Formula & Symmetry & Case & Theory & Ionization energy [eV] \\
\hline
Si15O8N14(021) & Cc, no. 9 & from the bulk band edges & ML-r2SCAN & 6.45 \\